# Predictions of a model fitted to DFT for known or invented materials

Compound  Space group  Case  Functional  Remark  Result
AuCu2P2  I4/mmm, #139  -  ML-DFT (r2SCAN)  -  shear modulus 29.5 GPa
CaPd4Ga6  P-6m2  (11-21) surface  ML-DFT (r2SCAN)  -  work function 4.15 eV
a-Nb2O5-ZrO2 (molar ratio 50.4:49.6)  -  -  ML-DFT (r2SCAN)  a learned potential made the glass  static dielectric constant 23.1
Sc3C4  P2/c, #13  (101) surface  ML-RPBE  -  adsorption energy of NH2 by RPBE -1.20 eV